ML-r2SCAN meta-GGA gives Na3ZnC2O6Cl [#203] (300 K) a κph with boundary scattering for 100 nm grains of 1.06 W m⁻¹ K⁻¹.